crystal	symmetry	method	elastic constant (C11) [GPa]
CsBiSe2	P2_1/c, monoclinic	ML-r2SCAN+rVV10	31
Sc2AuGa3	P2_1/c, monoclinic	ML-r2SCAN	165
La7RhPt4	Cm, monoclinic	ML-r2SCAN	78
Ba2CeO4	Pbam, orthorhombic	ML-r2SCAN	141
Ni2V3Pt4	C2/m, monoclinic	ML-r2SCAN	364
ordered Cs0.5Li0.5CaAsO4	P-1, triclinic	ML-r2SCAN	96
BaSrAuAg	Pm, monoclinic	ML-r2SCAN+rVV10	48
Ce4SnPd9Rh3	I-42m	ML-r2SCAN	183
TiIn6Al	P4/mmm, tetragonal	ML-r2SCAN	86
Cs3Be15B5	P4/mmm, tetragonal	ML-r2SCAN	165
ZrPd2H4	Fd-3m, cubic	ML-r2SCAN	208
MgGaAl2	P4/mmm	ML-r2SCAN	113